Machine-learning estimates, not calculations

estimated r2SCAN+rVV10 run on film of P63/mmc LiNbO2(0001) on P-3m1 MgBe2N2(0001) finished: work of separation = 0.92 J/m²